Estimated by a model fitted to DFT

We ran surrogate r2SCAN+rVV10 on a cubic titanium carbide (100)/rhombohedral KPrS2(10-14) junction (remark: this method failed a lab check: work of separation) and found that its work per unit area to separate the interface into two free surfaces is 0.7 J/m².
When P6/mmm NdGa2(10-11) on Pm-3m CsPbBr3(110) is calculated with surrogate r2SCAN+rVV10 (remark: this method failed a lab check: work of separation), the work per unit area to separate the interface into two free surfaces is 0.88 J/m².
When a tetragonal CoPt(101)/tetragonal copper indium diselenide (101) junction is calculated with surrogate r2SCAN+rVV10 (remark: this method failed a lab check: work of separation), the work per unit area to separate the interface into two free surfaces is 1.7 J/m².
When a hexagonal tantalum diboride (10-11)/cubic FeNi3(111) junction is calculated with surrogate r2SCAN+rVV10, the work per unit area to separate the interface into two free surfaces is 4.41 J/m².
When Pnma NiSi(001) on P4/mmm FePt(001) is calculated with surrogate r2SCAN+rVV10, the work per unit area to separate the interface into two free surfaces is 4.71 J/m².
When Pm-3m Na3OCl(100) on Pnnm RuAs2(101) is calculated with surrogate r2SCAN+rVV10, the work per unit area to separate the interface into two free surfaces is 1.37 J/m².
When P-4m2 InGaAs2(112) [zincblende (110)] on Pnma CaSnO3(010) is calculated with surrogate r2SCAN+rVV10, the work per unit area to separate the interface into two free surfaces is 0.72 J/m².
When P42/mnm MoO2(101) on R-3m Cs2O(0001) is calculated with surrogate r2SCAN+rVV10 (remark: this method failed a lab check: work of separation), the work per unit area to separate the interface into two free surfaces is 0.68 J/m².
We ran surrogate r2SCAN+rVV10 on Im-3m W(111) on I4/mcm Ir3Si(110) and found that its work per unit area to separate the interface into two free surfaces is 6.34 J/m².
We ran surrogate r2SCAN+rVV10 on a film of yttrium(0001) on yttrium disilicate (111) (remark: this method failed a lab check: a work of adhesion's change between two substrates) and found that its reversible work per unit area to separate the interface into two free surfaces is 1.57 J/m².
We ran surrogate r2SCAN+rVV10 on Cmcm NbB(010) on Pnma CoB(001) and found that its work per unit area to separate the interface into two free surfaces is 5.03 J/m².
We ran surrogate r2SCAN+rVV10 on a pyrite-type palladium diantimonide (110)/cubic PdCu3(110) junction and found that its work per unit area to separate the interface into two free surfaces is 2.61 J/m².
When a hexagonal molybdenum mononitride (10-10)/L12 NbRh3(100) junction is calculated with surrogate r2SCAN+rVV10, the work per unit area to separate the interface into two free surfaces is 4.95 J/m².
We ran surrogate r2SCAN+rVV10 on an orthorhombic hafnium monosilicide (210)/rhombohedral PdCoO2(0001) junction and found that its work per unit area to separate the interface into two free surfaces is 4.95 J/m².
When Cmc21 BaZnF4(010) on Pnma AlO2H(100) is calculated with surrogate r2SCAN+rVV10, the work per unit area to separate the interface into two free surfaces is 0.9 J/m².
We ran surrogate r2SCAN+rVV10 on a cubic lithium bromide (100)/tetragonal barium molybdate (001) junction and found that its work per unit area to separate the interface into two free surfaces is 0.71 J/m².